Note: every value here is a machine-learned estimate of the named method's result; none was calculated or measured. Some random noise has been added.

In the case of one silver atom in an interstitial position at the boundary between SiGe(110) and a film of Ni3B (relaxed from COD 8102955) (remark: an idealized interface), the bulk-to-interface transfer energy (dopant energy at the best interface site minus that in the semiconductor) from estimated r2SCAN is -2.7 eV.
Property: segregation energy (dopant energy at the best interface site minus that inside the semiconductor); system: bismuth occupying one Si site at the interface of Sn on Si(110) (remark: an idealized interface); estimated r2SCAN value: -1.17 eV.
The value we adopt for the estimated HSE06 binding energy of the complex for neutral defects (isolated defects minus complex) of Pd on Si's site next to Sn on Si's site in diamond cubic Si (Fd-3m) is 0.4 eV.
Density functional theory with estimated HSE06 puts the association energy for neutral defects (positive if bound) for Y on Ga's site next to interstitial Pt in wurtzite GaN (P63mc) at about 0.15 eV.
Within estimated HSE06, the Eb for neutral pair from neutral constituents (> 0 is attractive) for the Vac_Cu–Nb_Cu complex in cuprite Cu2O comes to about 2.3 eV.
